Surrogate-model predictions

{"formula": "hexagonal Co (10-10)/W2B (001) interface", "xc": "estimated r2SCAN+rVV10", "work of separation per unit area [J/m^2]": 5.48}
{"formula": "YAg (111)/MgS (100) interface", "xc": "estimated r2SCAN+rVV10", "remark": "this method failed a lab check: work of separation", "work of separation per unit area [J/m^2]": 0.97}
{"formula": "Zr5Te4 (110)/MgTe (11-20) interface", "xc": "estimated r2SCAN+rVV10", "remark": "this method failed a lab check: work of separation", "work of separation per unit area [J/m^2]": 0.37}
{"formula": "rhombohedral MoS2 (0001)/InSb (100) interface", "xc": "estimated r2SCAN+rVV10", "work of separation per unit area [J/m^2]": 0.28}
{"formula": "PtSi (100)/NbB (001) interface", "xc": "estimated r2SCAN+rVV10", "work of separation per unit area [J/m^2]": 3.73}
{"formula": "ZrGe2 (010)/NiSi (001) interface", "xc": "estimated r2SCAN+rVV10", "work of separation per unit area [J/m^2]": 2.76}
{"formula": "Pnma SrNbO3(010) on Im-3m W(110)", "xc": "estimated r2SCAN+rVV10", "work of separation per unit area [J/m^2]": 2.91}
{"formula": "P42/mnm IrO2(101) on P42/mnm GeO2(110)", "xc": "estimated r2SCAN+rVV10", "remark": "this method failed a lab check: work of separation", "work of separation per unit area [J/m^2]": 1.16}
{"formula": "TiC (100)/ZnSiN2 (100) interface", "xc": "estimated r2SCAN+rVV10", "remark": "this method failed a lab check: work of separation", "work of separation per unit area [J/m^2]": 1.64}
{"formula": "P63/mmc Os(0001) on P-3m1 PtS2(0001)", "xc": "estimated r2SCAN+rVV10", "remark": "this method failed a lab check: work of separation", "work of separation per unit area [J/m^2]": 1.65}
{"formula": "Co2Si (101)/B6O (10-11) interface", "xc": "estimated r2SCAN+rVV10", "remark": "this method failed a lab check: work of separation", "work of separation per unit area [J/m^2]": 3.36}
{"formula": "I4/mcm Zr2Si(001) on C2/m TaAs2(20-1)", "xc": "estimated r2SCAN+rVV10", "work of separation per unit area [J/m^2]": 3.62}
{"formula": "Ir (111)/TaNi2 (112) interface", "xc": "estimated r2SCAN+rVV10", "work of separation per unit area [J/m^2]": 5.29}
{"formula": "SrCl2 (110)/SiGe (110) interface", "xc": "estimated r2SCAN+rVV10", "work of separation per unit area [J/m^2]": 0.4}
{"formula": "Zn (0001) bonded to BaO-terminated BaZrO3 (001) (cubic perovskite structure)", "xc": "estimated r2SCAN+rVV10", "remark": "this method failed a lab check: a work of adhesion's change between two substrates", "interface separation energy [J/m^2]": 0.79}
{"formula": "Bi (01-12)/ZnF2 (100) interface", "xc": "estimated r2SCAN+rVV10", "remark": "this method failed a lab check: work of separation", "work of separation per unit area [J/m^2]": 0.3}